Machine-learning estimates, not calculations

formula	functional	remark	work of separation W_sep [J/m^2]
P-6m2 NbN(10-10) on C2/m Ni3Sn4(001)	estimated r2SCAN+rVV10	-	1.83
Tl(0001) (P63/mmc) on a MgPd(100) (Pm-3m) substrate	estimated r2SCAN+rVV10	-	2.23
P63/mcm Zr5Ge3(10-10) on P63/mmc Mo2GaC(0001)	estimated r2SCAN+rVV10	-	4.64
InSe(0001) (P-6m2) on an YVO4(100) (I41/amd) substrate	estimated r2SCAN+rVV10	-	0.28
Ba3V2O8(0001) (R-3m) on a SnO2(101) (P42/mnm) substrate	estimated r2SCAN+rVV10	-	0.61
Pm-3m MgAg(110) on I4/mcm CuAl2(110)	estimated r2SCAN+rVV10	-	1.98
Zr2Si(101) (I4/mcm) on a MnIr(112) (P4/mmm) substrate	estimated r2SCAN+rVV10	-	4.11
Zr2Se(010) (Pnnm) on a Ni(111) (Fm-3m) substrate	estimated r2SCAN+rVV10	-	3.76
MoTe2(001) (P21/m) on a CuAl2(110) (I4/mcm) substrate	estimated r2SCAN+rVV10	-	0.69
Ca(111) on a B-ended CuAl2-type Ta2B(001) substrate	estimated r2SCAN+rVV10	this method has passed no lab check, and failed one on pairs that react	2.46
ScTe(10-13) (P63/mmc) on a La2O2S(0001) (P-3m1) substrate	estimated r2SCAN+rVV10	this method failed a lab check: work of separation	1.38
VH2(111) (Fm-3m) on a BN(110) (F-43m) substrate	estimated r2SCAN+rVV10	this method failed a lab check: work of separation	1.45